# Properties predicted by machine learning for possibly hypothetical materials (not simulated directly)

When Zn3MgO4 in I-42m is calculated with ML-r2SCAN, quasi-harmonic to first order, the mean linear thermal expansion at 300 K by r2SCAN is 4.5 10⁻⁶/K.

When monoclinic HfNi3P2 in C2/m, No. 12 is calculated with ML-r2SCAN, quasi-harmonic to first order, the mean linear thermal expansion at 300 K by r2SCAN is 10.1 10⁻⁶/K.

When rhombohedral ZrSc2Cr10Sn3N9 in R3m, No. 160 is calculated with ML-r2SCAN, quasi-harmonic to first order, the mean linear thermal expansion at 300 K by r2SCAN is 8.8 10⁻⁶/K.

We ran ML-r2SCAN on tetragonal CoO2 in P42/mnm, No. 136 and found that its mean linear thermal expansion at 300 K is 5.3 ppm/K.